Estimates for ideal, clean interfaces

Ni$_3$N (10$\bar{1}$1) (P6$_3$22) on top of La$_2$O$_3$ (01$\bar{1}$1) (P$\bar{3}$m1)
functional: estimated r²SCAN+rVV10
remark: this method failed a lab check: work of separation
separation work: 1.55 J m-2

R-3c Ti2O3(0001) on Pm-3m RuAl(100)
functional: estimated r²SCAN+rVV10
separation work: 3.58 J m-2

Nb$_3$Pt (110) (Pm$\bar{3}$n) on top of MgF$_2$ (100) (P4$_2$/mnm)
functional: estimated r²SCAN+rVV10
remark: this method failed a lab check: work of separation
separation work: 0.73 J m-2

Ta$_2$N (11$\bar{2}$$\bar{1}$) (P$\bar{3}$1m) on top of Hf$_2$N$_2$S (01$\bar{1}$1) (P$\bar{3}$m1)
functional: estimated r²SCAN+rVV10
remark: this method failed a lab check: work of separation
separation work: 2.34 J m-2

HoTl (110) (Pm$\bar{3}$m) on top of HoMg (100) (Pm$\bar{3}$m)
functional: estimated r²SCAN+rVV10
separation work: 1.99 J m-2

Ru$_2$Si (001) (Pnma) on top of Ge (100) (Fd$\bar{3}$m)
functional: estimated r²SCAN+rVV10
remark: this method failed a lab check: work of separation
separation work: 3.41 J m-2

Fm-3m TbAs(100) on Cmcm Nb2B3(010)
functional: estimated r²SCAN+rVV10
separation work: 2.35 J m-2

TiAl$_3$ (112) (I4/mmm) on top of GeF$_2$ (100) (P2$_1$2$_1$2$_1$)
functional: estimated r²SCAN+rVV10
remark: this method failed a lab check: work of separation
separation work: 1.29 J m-2

MnBi (10$\bar{1}$0) (P6$_3$/mmc) on top of ZnSe$_2$ (100) (Pa$\bar{3}$)
functional: estimated r²SCAN+rVV10
remark: this method failed a lab check: work of separation
separation work: 1.16 J m-2

In (110) (I4/mmm) on top of Ho$_2$O$_2$Se (01$\bar{1}$1) (P$\bar{3}$m1)
functional: estimated r²SCAN+rVV10
remark: this method failed a lab check: work of separation
separation work: 0.71 J m-2

Be (0001) bonded to PbF$_2$ (111) (fluorite type)
functional: estimated r²SCAN+rVV10
remark: this method failed a lab check: a work of adhesion's change between two substrates
ideal work of separation (W$_{sep}$): 0.82 J m-2

CaAg (010) (Cmcm) on top of SrTiO$_3$ (100) (Pm$\bar{3}$m)
functional: estimated r²SCAN+rVV10
remark: this method failed a lab check: work of separation
separation work: 2.04 J m-2